| Compound | Space group | System | Functional | Remark | Result |
|---|---|---|---|---|---|
| orthorhombic Ir₂Si(010)/cubic Sc₂O₃(110) interface | - | - | ML-r²SCAN+rVV10 | this method failed a lab check | ideal work of separation (W_sep) 1.60 J/m² |
| Al₂SbAs | #122 | Sb self-interstitial (Sbᵢ) | ML-HSE06 | further charges may be stable | (+1/0) CTL above the VBM 0.82 eV |
| monolayer SnS on 1T-TaSe2 | - | - | ML-r²SCAN+rVV10 with HSE06 band edges | this method failed a lab check | electron barrier height 1.73 eV |
| Ta₄Co₃GeCSe | #215 | Ta–Se exchange defect, charge: 0 | ML-r2SCAN | - | close anti-site pair energy 2.27 eV |
| Ra2HoAsO6 | Fm-3m | - | ML-r²SCANh | - | static εr 18.4 |
| NbH10Ge8O12 | P-1 | - | ML-r²SCAN+U+rVV10 | - | mh 11.7 m₀ |
| BaSrGaGe3Pd2Pt2 | P-4m2 | - | ML-r2SCAN | - | shear modulus 27.7 GPa |
| Tl₂IrBr₃Cl₃ | #10 | (111̄) surface plane | ML-r2SCAN | - | E_surf 0.09 J/m² |